Estimates from a network trained on simulations for possibly hypothetical materials:

[ML-r2SCAN+rVV10] Tl2Au2UTe4 in C2/m, (20-1) surface: electron work function = 4.11 eV
[ML-r2SCAN with HSE06's shift] amorphous HfSrTiON (22.8 at.% Hf, 12.4 at.% Sr, 3.5 at.% Ti, 54 at.% O and 7.4 at.% N) (remark: a learned potential made the glass; this method failed a lab check): estimated Tauc-plot optical bandgap = 3.96 eV
[ML-r2SCAN+rVV10 with HSE06 band edges] film of V(110) on ZnO(11−20): electron Schottky barrier = -0.31 eV
[ML-PBEsol + spin-orbit coupling] Cs2SnHg8Sb in P3m1: electrical resistivity at 300 K = 116 μΩ cm
[ML-r2SCAN+rVV10] Y2HgSe4(121) slab in Imma: E_surf = 0.59 J m⁻²
[ML-r2SCAN+rVV10] I4/mmm In(001) on an Aea2 Si2CN4(100) substrate (remark: this method failed a lab check): W_sep = 0.72 J m⁻²
[ML-r2SCAN with hybrid band edges] Zr0.7Nb0.3O1.31N0.56/Si insulator-semiconductor interface (remark: a learned potential made the glass; this method failed a lab check): conduction band offset (Zr0.7Nb0.3O1.31N0.56 minus Si) = 0.15 eV
[ML-r2SCAN+rVV10] I4/mmm NbPd3(001) on a C2/m NiPS3(001) substrate (remark: this method failed a lab check): W_sep = 2.07 J m⁻²